Surrogate-model predictions

compound & system & theory & remark & donor level (0/1+) above E$_{v}$ [eV] \\
\hline
baddeleyite-type HfO$_{2}$ & Na$_{i}$-Y$_{Hf}$ associate & ML-estimated HSE06 & shallow levels aren't counted & 0.29 \\